Approximate values from a learned model for materials that may not exist (not first-principles results)

Formula & Symmetry & System & Theory & Work function φ [eV] \\
\hline
samarium magnesium germanide (Sm$_4$Mg$_7$Ge$_6$) & C2/m & (20$\bar{1}$) slab & ML-DFT-r2SCAN & 3.07 \\
vanadium iron copper antimonide (V$_4$FeCu$_3$Sb$_4$) & P$\bar{4}$3m & (100) slab & ML-r2SCAN+rVV10 & 4.07 \\
(101) ZrNbInH$_3$Os$_3$ surface & C2/m & - & ML-DFT-r2SCAN & 4.41 \\
(01$\bar{1}$2) Nb$_6$C$_3$N surface & R3 & - & ML-DFT (LDA) & 3.75 \\
N3RuOs2B3 & Pmma & (102) surface & ML-DFT-r2SCAN & 4.89 \\
tantalum tungsten arsenide (Ta$_4$W$_3$As$_2$) & Pc & (101) slab & ML-DFT-r2SCAN & 4.17 \\
Pt$_3$Cu intermetallic & I4/mmm & (103) slab & ML-DFT-r2SCAN & 5.24 \\
SrCu$_4$Sn$_2$ intermetallic & I4/mcm & (211) slab & ML-DFT-r2SCAN & 3.88 \\